Values estimated by a neural network for known or invented materials

formula  symmetry  functional  refractive index at 589 nm
rhombohedral AgNi₂O₆Te  R3  ML-r2SCAN+U shifted to the HSE06 gap  2.3